Machine-learning estimates, not calculations

o-hafnium oxide in Pca21, no. 29, interstitial vanadium atom next to an oxygen self-interstitial by ML-predicted DFT-HSE06 (remark: shallow levels aren't counted) => transition level above valence band (-2/-3) 5.1 eV
zinc-blende InP in F-43m, Cd on In's site next to Cl on P's site by ML-DFT-HSE06 => binding energy (positive if they attract) (Fermi level at mid-gap) 0.98 eV